Machine-learning estimates for materials that may not exist (not simulated directly)

## Th5NiSb3 (P63/mcm), (11-22) surface
ML-RPBE results
ΔE_ads(CO) at the RPBE level: -2.2 eV

## CuV4S8 (P3m1), (0001) surface
ML-RPBE results
RPBE ΔE_ads(*H): 0.0 eV

## Ag4Cu2Hg2Pt3 (0001) (R-3m, rhombohedral)
ML-RPBE results
RPBE ΔE_ads(*H): 0.2 eV

## ThW2 (310) (Fd-3m, cubic)
ML-DFT-r2SCAN results
r²SCAN adsorption energy of CO: -3.3 eV

## GaMg2Y (210) (P4/mmm, tetragonal)
ML-RPBE results
ΔE_ads(OH) at the RPBE level: -1.9 eV

## CaFe3 (110) (Pm-3m, cubic)
ML-RPBE results
RPBE ΔE_ads(*H): -0.6 eV

## Ba20Cu2Ir8KZn2 (1-11) (P1, triclinic)
ML-RPBE results
RPBE ΔE_ads(*H): -0.5 eV

## Cu4RhSn2 (01-18) (R-3m, rhombohedral)
an ML model of the study of adsorption in HSE06+D4 (starting from r2SCAN's structures) results
energy of adsorption of NH3 from the D4-corrected HSE06 hybrid functional: -0.9 eV

## ScGa3H (Pm-3m), (110) surface
ML-RPBE results
RPBE ΔE_ads(*H): 0.0 eV

## AcFeO3 (Pm-3m), (110) surface
an ML model of the study of adsorption in HSE06+D4 (starting from r2SCAN's structures) results
adsorption energy of hydrogen from HSE06 with the D4 dispersion correction: -0.7 eV

## La2MgSr (001) (Immm, orthorhombic)
an ML model of the study of adsorption in HSE06+D4 (starting from r2SCAN's structures) results
adsorption energy of oxygen from HSE06 with the D4 dispersion correction: -3.0 eV

## Ba7Hf6O19 (C2/m), (001) surface
ML-RPBE results
ΔE_ads(HCOO) at the RPBE level: -0.1 eV

## CoMg8Os7Ti8 (10-1) (C2, monoclinic)
ML-BEEF-vdW, on RPBE's structures results
adsorption energy ΔE_O calculated with the BEEF-vdW functional: -2.4 eV

## Al4Fe3Ti (110) (P4/mmm, tetragonal)
ML-RPBE results
RPBE ΔE_ads(*N): -1.3 eV

## Cr3Pd4Pt15 (001) (I4/mmm, tetragonal)
ML-DFT-r2SCAN results
r²SCAN adsorption energy of OH: 0.5 eV

## Ce4Hf2O (211) (I4/mmm, tetragonal)
an ML model of the study of adsorption in HSE06+D4 (starting from r2SCAN's structures) results
adsorption energy of hydrogen from HSE06 with the D4 dispersion correction: -1.2 eV

## Y6Al3O (Cmc21), (001) surface
ML-RPBE results
ΔE_ads(OH) at the RPBE level: -2.5 eV

## N3H13S2O8 (C2/c), (20-1) surface
an ML model of the study of adsorption in HSE06 (starting from r2SCAN's structures) results
hybrid-DFT (HSE06) adsorption energy for *F: 1.6 eV

## LaMg6Pd (113) (P4/mmm, tetragonal)
ML-RPBE results
RPBE ΔE_ads(*H): -0.5 eV

## Bi23MoS6Se30 (021) (Cm, monoclinic)
ML-DFT-r2SCAN results
adsorption energy E_ads of S at the r2SCAN level: -0.1 eV

## Cr3Hf4Mn18Pt9Ti2 (30-31) (P63/mmc, hexagonal)
ML-BEEF-vdW, on RPBE's structures results
E_ads of CO (BEEF-vdW): -2.0 eV

## AgTeY (130) (Cmcm, orthorhombic)
an ML model of the study of adsorption in HSE06+D4 (starting from r2SCAN's structures) results
energy of adsorption of CH3 from the D4-corrected HSE06 hybrid functional: 0.6 eV

## ZrTi2Al3 (Fd-3m), (100) surface
ML-RPBE results
RPBE ΔE_ads(*H): -0.8 eV

## C10Rb2Te3 (110) (P2/m, monoclinic)
ML-RPBE results
RPBE ΔE_ads(*H): 0.1 eV